| crystal | functional | remark | n-type Schottky barrier height [eV] |
|---|---|---|---|
| ML GaTe/Cu3Au(111) interface | ML-r2SCAN+rVV10 with HSE06 band edges | this method failed a lab check | 0.55 |
| ML PdS2/ZrSiTe interface | ML-r2SCAN+rVV10 with HSE06 band edges | this method failed a lab check | 0.93 |
| ML h-BN/NbSe2 interface | ML-r2SCAN+rVV10 with HSE06 band edges | this method failed a lab check | 3.99 |
| monolayer BiOBr on VTe2 | ML-r2SCAN+rVV10 with HSE06 band edges | this method failed a lab check | -0.01 |
| monolayer PtSe2 on As(01-12) | ML-r2SCAN+rVV10 with HSE06 band edges | this method failed a lab check | 0.56 |
| ML ZrS3/Nb2CS2 interface | ML-r2SCAN+rVV10 with HSE06 band edges | this method failed a lab check | 1.04 |
| ML SnSe2/MoSi2(110) interface | ML-r2SCAN+rVV10 with HSE06 band edges | this method failed a lab check | 0.10 |
| ML PbI2/Zn(0001) interface | ML-r2SCAN+rVV10 with HSE06 band edges | this method failed a lab check | -0.02 |